# Neural-network predictions for real and hypothetical materials (not first-principles results)

compound & functional & remark & interface separation energy [J m-2] \\
\hline
CuPd(110) on MoO3(100) (molybdite structure) & ML-r2SCAN+rVV10 & this method failed a lab check & 0.81 \\
Pt (111) deposited on MoSi$_2$ (110) (molybdenum disilicide type) & ML-r2SCAN+rVV10 & this method failed a lab check & 4.66 \\
Pt$_3$Sn (111) deposited on Li$_2$O (110) (antifluorite type) & ML-r2SCAN+rVV10 & this method failed a lab check & 1.21 \\
Os (0001) deposited on V$_2$C (110) (ζ-Fe2N type) & ML-r2SCAN+rVV10 & this method failed a lab check & 4.94 \\
In (101) deposited on CaMoO$_4$ (112) (scheelite type) & ML-r2SCAN+rVV10 & this method failed a lab check & 0.41 \\
Na (110) deposited on AlN (10−10) (wurtzite type) & ML-r2SCAN+rVV10 & this method failed a lab check & 0.96 \\
Ti (0001) deposited on B-terminated AlB$_2$ (10−14) (aluminium diboride type) & ML-r2SCAN+rVV10 & this method failed a lab check & 4.68 \\
Sb (0001) deposited on KBr (001) (rock salt type) & ML-r2SCAN+rVV10 & this method failed a lab check & 0.20 \\
CoAl(110) on MoN(10−11) (δ-MoN structure) & ML-r2SCAN+rVV10 & this method failed a lab check & 3.45 \\
CuAu (101) deposited on Zr-terminated ZrB$_2$ (0001) (aluminium diboride type) & ML-r2SCAN+rVV10 & this method failed a lab check & 4.05 \\
Al$_3$Sc (111) deposited on TiO2-terminated BaTiO$_3$ (001) (cubic perovskite type) & ML-r2SCAN+rVV10 & this method failed a lab check & 1.74 \\
Rh (111) deposited on SrF$_2$ (110) (fluorite type) & ML-r2SCAN+rVV10 & this method failed a lab check & 0.56 \\
Ta (110) deposited on TaC (110) (rock salt type) & ML-r2SCAN+rVV10 & this method failed a lab check & 5.34 \\
CuZn (110) deposited on GeO$_2$ (101) (rutile structure) & ML-r2SCAN+rVV10 & this method failed a lab check & 1.39 \\
Pd (111) deposited on Si-terminated Mo$_5$Si$_3$ (110) (W5Si3 type) & ML-r2SCAN+rVV10 & this method failed a lab check & 4.02 \\
Ru (0001) deposited on YB$_6$ (111) (calcium hexaboride type) & ML-r2SCAN+rVV10 & this method failed a lab check & 3.36 \\